{"formula": "Co1 La3 P2", "sg": "Immm", "xc": "ML-r2SCAN+rVV10", "resistivity times mean free path along best axis [×10⁻¹⁶ Ω m²]": 30.9}
{"formula": "Ga1 Hf1 Pt2", "sg": "Cmcm", "xc": "ML-DFT-r2SCAN", "resistivity times mean free path along best axis [×10⁻¹⁶ Ω m²]": 11.8}